Machine-learning estimates, not calculations

hexagonal Ti(10-11)/antifluorite K2S(110)
functional: ML-estimated r2SCAN+rVV10
remark: this method failed a lab check: work of separation
W_sep: 1.2 J m⁻²

bcc Cr(111)/β-Co(111)
functional: ML-estimated r2SCAN+rVV10
W_sep: 4.35 J m⁻²